However they are worded, all statements below give machine-learned estimates of the named method's results, not calculations or measurements. Some random noise has been added.

Using ML-estimated HSE06 hybrid DFT, we find that the complex binding energy (energy cost of separating the pair) for neutral pair from neutral constituents for Zr on Ge's site next to interstitial O in diamond-cubic Ge (Fd-3m) is about 1.8 eV.
If you need the binding energy (positive if they attract) (between neutral defects) for Nb on Si's site next to Sr on Si's site in diamond cubic Si (Fd-3m), ML-estimated HSE06 hybrid DFT gives 3.8 eV.
For a system consisting of an interstitial cobalt atom attached to the dopant-decorated vacancy B3V in germanium (remark: all defects neutral), the ML-estimated HSE06 hybrid DFT interstitial-to-cluster binding energy is about 3.1 eV.
As for interstitial molybdenum attached to a dopant-vacancy complex of composition AlV in diamond cubic Si (remark: all defects neutral), the binding energy of the added interstitial with ML-estimated HSE06 hybrid DFT comes out at 2.58 eV.
For interstitial tantalum held at a monovacancy with four S substituted in its first shell in Si (remark: all defects neutral), the binding energy of the added interstitial expected from ML-estimated HSE06 hybrid DFT is 1.06 eV.
The short answer is that the ML-estimated HSE06 hybrid DFT neutral-interstitial binding energy for a monovacancy with three Zn substituted in its first shell in diamond cubic silicon after capturing cobalt at an interstitial site is 1.9 eV.
For an Au–Br defect pair (Auᵢ–Br_Si) in elemental silicon, the binding energy (positive if they attract) (between neutral defects) expected from ML-estimated HSE06 hybrid DFT is 2.1 eV.
[ML-estimated HSE06 hybrid DFT] The binding energy (positive if they attract) (between neutral defects) for a Fe–Se defect pair (Fe<sub>Ge</sub>–Se<sub>Si</sub>) in zincblende SiGe (ordered arrangement of the alloy atoms) is 2.2 eV.
Note on a hydrogen–nitrogen defect pair (H_i–N_Ge) in zinc-blende SiGe (alloy in an ordered configuration): pairing energy (neutral defects, > 0 is attractive) with ML-estimated HSE06 hybrid DFT is 2.46 eV.
Checked the ML-estimated HSE06 hybrid DFT total binding energy (fully separated minus clustered, neutral charge states throughout) for a cluster of three Al and one B substituted next to a vacancy in Si and got 3.95 eV.
Question: For a La_{Ge}-La_{Ge} pair in zinc-blende SiGe (ordered arrangement of the alloy atoms), what is the binding energy (positive if they attract) (between neutral defects) in ML-estimated HSE06 hybrid DFT? Answer: about 1.5 eV.
Based on ML-estimated HSE06 hybrid DFT, the binding energy (positive if they attract) (between neutral defects) for a S dopant on a Si site adjacent to a B dopant on a Si site in zinc-blende Si₀.₅Ge₀.₅ (long-range-ordered alloy) is estimated at about 1.5 eV.
